Surrogate-model predictions

Fm3̄m Rh(110)/P6₃/mcm Zr₅Si₃(0001) interface | ML-r2SCAN+rVV10 | work of separation 5.6 J/m²
Fd-3m LaRh2(110) on Pnma Ca3AsN(100) | ML-r2SCAN+rVV10 (remark: this method failed a lab check: work of separation) | work of separation 1.8 J/m²